Approximate values: calculated results with some random noise added.

Here the binding energy of the complex (neutral pair from neutral constituents, positive if bound) for the complex formed by nitrogen on the oxygen site and hydrogen in an interstitial position in rhombohedral LaAlO3 is given by approximate hybrid DFT (HSE06) as 4.79 eV.
Checked the approximate DFT (r2SCAN) (3+/2+) triple donor level above the valence band for the complex formed by yttrium on the aluminum site and a nitrogen vacancy in 2H-AlN and got about 0.0 eV.
What does approximate hybrid DFT (HSE06) give for the binding energy of the complex (neutral pair from neutral constituents, positive if bound) of the complex formed by tin on the gallium site and a gallium vacancy in wurtzite GaN (P63mc, #186)? about 2.6 eV.
When F on O's site next to La on Hf's site in monoclinic HfO2 (P21/c) is treated with approximate hybrid DFT (HSE06), the metastable (−/2−) double acceptor level below the conduction band is about 0.20 eV.
For reference, the approximate DFT (r2SCAN) segregation energy E_seg from the GaAs interior for C_As or C_P at the In0.5Ga0.5P/GaAs(001) interface (sheet concentration of 0.78×10¹⁴ atoms/cm²) is about 0.0 eV.
The value we adopt for the approximate DFT (r2SCAN) metastable (3−/4−) transition level above the valence band of the complex formed by aluminum on the silicon site and phosphorus on the silicon site in HfSiO4 (I41/amd, #141) (remark: Al_Si–P_Si(-4) has rearranged away from the named sites; some electrons of Al_Si–P_Si(-4) may be the host's own) is about 5.23 eV.
